Estimates for ideal, clean interfaces

According to surrogate r2SCAN+rVV10, tetragonal Ba₂HfS₄(001) with a tetragonal HfH₂(112) overlayer (remark: this method failed a lab check: work of separation) has a W_sep of 1.38 J/m^2. At the surrogate r2SCAN+rVV10 level, cubic MgAl₂O₄(110) with a cubic KMgF₃(110) overlayer shows a W_sep of 2.09 J/m^2.